Estimates for ideal, clean interfaces

Calculations on CuInSe2(110) with a CoGa(110) overlayer with surrogate r²SCAN+rVV10 (remark: this method failed a lab check: work of separation) yield a work of separation of 1.3 J/m².

Calculations on K3P(0001) with a Ge2ON2(110) overlayer with surrogate r²SCAN+rVV10 yield a work of separation of 1.7 J/m².

Calculations on TlBiS2(01-12) with a Co2B(101) overlayer with surrogate r²SCAN+rVV10 (remark: this method failed a lab check: work of separation) yield a work of separation of 1.7 J/m².

Calculations on Pt(111) on ZrSiO4(100) (zircon structure) with surrogate r²SCAN+rVV10 (remark: this method failed a lab check: a work of adhesion's change between two substrates) yield a work of separation of 1 J/m².

With surrogate r²SCAN+rVV10, we obtain for Fd-3m La2Hf2O7(110) on P-43m Cu3VS4(110) a work of separation of 0.8 J/m².

With surrogate r²SCAN+rVV10, we obtain for Bi2Te3(0001) with a Ru7B3(0001) overlayer (remark: this method failed a lab check: work of separation) a work of separation of 2.6 J/m².

With surrogate r²SCAN+rVV10, we obtain for Pm-3m ScPd3(100) on C2/m Gd3BiO3(100) (remark: this method failed a lab check: work of separation) a work of separation of 2.2 J/m².

Calculations on NaCl(100) with a ZnGa2Se4(100) overlayer with surrogate r²SCAN+rVV10 yield a work of separation of 0.2 J/m².

Calculations on Ag(111) with a TaO2(101) overlayer with surrogate r²SCAN+rVV10 yield a work of separation of 1.2 J/m².

With surrogate r²SCAN+rVV10, we obtain for TmTl(110) with a Ta2N(10-10) overlayer a work of separation of 3 J/m².

With surrogate r²SCAN+rVV10, we obtain for C2/m Nb2Se(001) on P4/mbm KAlF4(001) (remark: this method failed a lab check: work of separation) a work of separation of 0.2 J/m².

With surrogate r²SCAN+rVV10, we obtain for WC(10-11) with a ZrSi2(010) overlayer a work of separation of 4.9 J/m².

With surrogate r²SCAN+rVV10, we obtain for R-3m Tl2O(0001) on Fm-3m Mg2Si(111) a work of separation of 0.5 J/m².

With surrogate r²SCAN+rVV10, we obtain for BaZnO2(10-12) with a HfTe3(001) overlayer (remark: this method failed a lab check: work of separation) a work of separation of 0.4 J/m².

With surrogate r²SCAN+rVV10, we obtain for ZnAl2S4(110) with a Rb2PbCl6(110) overlayer a work of separation of 0.6 J/m².

Calculations on SnS2(0001) with a Na2PtO2(011) overlayer with surrogate r²SCAN+rVV10 yield a work of separation of 0.6 J/m².

Calculations on V3B2(100) with a NbO(100) overlayer with surrogate r²SCAN+rVV10 yield a work of separation of 5.4 J/m².

With surrogate r²SCAN+rVV10, we obtain for Fm-3m Th(100) on Fd-3m LaRh2(110) a work of separation of 3.7 J/m².

With surrogate r²SCAN+rVV10, we obtain for TbMg(110) with an Ag(111) overlayer a work of separation of 2.1 J/m².

With surrogate r²SCAN+rVV10, we obtain for La2O2S(0001) with a Hf5Si3(0001) overlayer (remark: this method failed a lab check: work of separation) a work of separation of 1.8 J/m².

Calculations on Cmcm DyCl3(010) on P42/mnm SnO2(110) with surrogate r²SCAN+rVV10 yield a work of separation of 0.4 J/m².

Calculations on W5Si3(101) with a NdPt2(111) overlayer with surrogate r²SCAN+rVV10 yield a work of separation of 3.9 J/m².

Calculations on InSe(0001) [P6_3/mmc] with a CuAu3(100) overlayer with surrogate r²SCAN+rVV10 (remark: this method failed a lab check: work of separation) yield a work of separation of 0.8 J/m².

Calculations on TaB2(10-11) with a NiAs(10-10) overlayer with surrogate r²SCAN+rVV10 yield a work of separation of 1.7 J/m².

With surrogate r²SCAN+rVV10, we obtain for HfTe2(0001) with a PdGe(101) overlayer a work of separation of 0.8 J/m².

With surrogate r²SCAN+rVV10, we obtain for InS(100) with a ThOS(001) overlayer a work of separation of 0.5 J/m².

Calculations on RuAs2(101) with an IrO2(110) overlayer with surrogate r²SCAN+rVV10 (remark: this method failed a lab check: work of separation) yield a work of separation of 2.5 J/m².

With surrogate r²SCAN+rVV10, we obtain for Pnma Sr3GeO(100) on Pm-3m ScF3(110) a work of separation of 0.8 J/m².

With surrogate r²SCAN+rVV10, we obtain for Y2BiO2(001) with a ZrTe2(0001) overlayer a work of separation of 1.9 J/m².

Calculations on Pm-3m VRh3(110) on Fm-3m Cu(111) with surrogate r²SCAN+rVV10 yield a work of separation of 3.6 J/m².